## orthorhombic K3BrF2 (Immm, no. 71)
ML-HSE06 hybrid DFT results
predicted band gap Eg: 6.2 eV

## apatite-type strontium chloride phosphate
ML-HSE06 hybrid DFT results
optical permittivity ε_opt: 2.7